Estimated by a model fitted to DFT

The Mn_i-O_C complex in diamond (C) was studied in ML-estimated HSE06, where its binding energy (positive if they attract) (O_C(0) + Mn_i(+1) → O_C–Mn_i(+1)) equals 4.29 eV. The N_i-B_Ge complex in Ge was studied in ML-HSE06, where its binding energy (positive if they attract) (B_Ge(-1) + N_i(0) → B_Ge–N_i(-1)) equals 0.65 eV. Within surrogate HSE06, the Sb_Al-Be_Al complex in AlN is found to have a binding energy (positive if they attract) (between neutral defects) of 3.34 eV. Within ML-HSE06, Ca on Zr's site next to La on Zr's site in ZrSiO4 [I41/amd] is found to have a binding energy (positive if they attract) (Fermi level at mid-gap) of -0.55 eV. Within estimated HSE06, the Fe_i-O_N complex in β-Si3N4 [P63/m] is found to have a binding energy (positive if they attract) (O_N(+1) + Fe_i(0) → O_N–Fe_i(+1)) of 0.49 eV. Within estimated HSE06, F on O's site next to interstitial Mn in monoclinic HfO2 [P21/c] is found to have a binding energy (positive if they attract) (F_O(+1) + Mn_i(+4) → F_O–Mn_i(+5)) of -0.82 eV. The Sr_Zr-La_Hf complex in ordered Hf0.5Zr0.5O2 [Pc] (ordered alloy) was studied in ML-estimated HSE06, where its binding energy (positive if they attract) (La_Hf(0) + Sr_Zr(+1) → La_Hf–Sr_Zr(+1)) equals 0.34 eV. The H_i-F_i complex in AlAs was studied in surrogate HSE06, where its binding energy (positive if they attract) (F_i(-1) + H_i(-1) → F_i–H_i(-2)) equals -0.31 eV. The Te_Si-O_Si complex in Si was studied in ML-predicted HSE06, where its binding energy (positive if they attract) (between neutral defects) equals 2.56 eV. The v_C-Hf_Si complex in 4H-SiC [P63mc] was studied in ML-estimated HSE06, where its binding energy (positive if they attract) (Fermi level at the valence band's top) equals 1.1 eV. Within ML-estimated HSE06, W on Al's site next to a vacancy of Al in alpha-Al2O3 [R-3c] is found to have a binding energy (positive if they attract) (W_Al(+3) + v_Al(0) → W_Al–v_Al(+3)) of 0.94 eV. Within ML-predicted HSE06, B on Si's site next to Cd on Si's site in α-quartz SiO2 [P3221] is found to have a binding energy (positive if they attract) (B_Si(0) + Cd_Si(0) → B_Si–Cd_Si(0)) of 1.72 eV. The Zr_In-Lu_Zn complex in InGaZnO4 [P2/m] (ordered alloy) was studied in ML-estimated HSE06, where its binding energy (positive if they attract) (Fermi level at the conduction band's bottom) equals -0.13 eV. The Te_P-P_In complex in InP was studied in ML-estimated HSE06, where its binding energy (positive if they attract) (P_In(0) + Te_P(+1) → P_In–Te_P(+1)) equals 0.77 eV. Within ML-HSE06, La on Zr's site next to Mo on Zr's site in monoclinic ZrO2 [P21/c] is found to have a binding energy (positive if they attract) (La_Zr(-1) + Mo_Zr(+2) → La_Zr–Mo_Zr(+1)) of 0.62 eV. The Ti_In-Se_O complex in bixbyite In2O3 was studied in estimated HSE06, where its binding energy (positive if they attract) (Se_O(0) + Ti_In(+1) → Se_O–Ti_In(+1)) equals 0.14 eV. Within ML-HSE06, the Si_Ge-S_O complex in α-quartz GeO2 [P3121] is found to have a binding energy (positive if they attract) (S_O(0) + Si_Ge(0) → S_O–Si_Ge(0)) of -0.41 eV. The Zn_Ga-Mo_Ga complex in monoclinic Ga2O3 was studied in ML-HSE06, where its binding energy (positive if they attract) (between neutral defects) equals 2.68 eV. Within surrogate HSE06, the F_i-C_Ga complex in GaN is found to have a binding energy (positive if they attract) (between neutral defects) of 4.01 eV. Nb on Ga's site next to Nb on Ga's site in zinc-blende GaAs [F-43m] was studied in ML-estimated HSE06, where its binding energy (positive if they attract) (Nb_Ga(0) + Nb_Ga(0) → Nb_Ga–Nb_Ga(0)) equals 0.34 eV. Within ML-estimated HSE06, C on S's site next to Ti on W's site in 2H-WS2 [P63/mmc] is found to have a binding energy (positive if they attract) (C_S(0) + Ti_W(-1) → C_S–Ti_W(-1)) of 0.2 eV.